Estimated by a model fitted to DFT

ML-r²SCAN predicts that C_i migration in Ga2O3 [#12] (β-phase, q=+2) has a migration barrier of 1.33 eV.
ML-estimated HSE predicts that Se_i migration in Al2O3 [#167] (corundum, q=-2) has a migration barrier of 1.83 eV.
ML-predicted r²SCAN gives W_i migration in TiO2 [#141] (anatase, q=+3) a migration barrier of 1.82 eV.
ML-estimated r²SCAN gives Au migration by the vacancy mechanism in C [Fd-3m] (diamond-cubic, on C's site, paired with a vacancy of C, charge +1) a migration barrier of 8.43 eV.